Machine-learning estimates, not calculations

Q: What does surrogate r2SCAN+rVV10 give for a cubic PtAl (100)/tetragonal Ta2Se (001) junction?
A: The work of separation W_sep is 1 J m-2.

Task: estimate the surrogate r2SCAN+rVV10 result for an orthorhombic YGe (111)/trigonal SrMg2Bi2 (10-11) junction (remark: this method failed a lab check: work of separation).
Answer: work of separation W_sep 0.9 J m-2

Q: What does surrogate r2SCAN+rVV10 give for I41md TaAs(001) on P63/mmc Ti(0001)?
A: The work of separation W_sep is 3.6 J m-2.

Q: What does surrogate r2SCAN+rVV10 give for a cubic SrMg (100)/cubic LaAlO3 (110) junction (remark: this method failed a lab check: work of separation)?
A: The work of separation W_sep is 1.1 J m-2.

Q: What does surrogate r2SCAN+rVV10 give for a cubic Cu (110)/cubic ZrB12 (111) junction?
A: The work of separation W_sep is 3.9 J m-2.

Task: estimate the surrogate r2SCAN+rVV10 result for a tetragonal CoPt (001)/monoclinic Ba2TiO4 (001) junction (remark: this method failed a lab check: work of separation).
Answer: work of separation W_sep 0.5 J m-2

Q: What does surrogate r2SCAN+rVV10 give for a hexagonal Co (10-11)/hexagonal HfB2 (10-11) junction?
A: The work of separation W_sep is 3.9 J m-2.

Q: What does surrogate r2SCAN+rVV10 give for P63/mmc Ti2AlN(10-10) on Fd-3m HfMo2(110)?
A: The work of separation W_sep is 3 J m-2.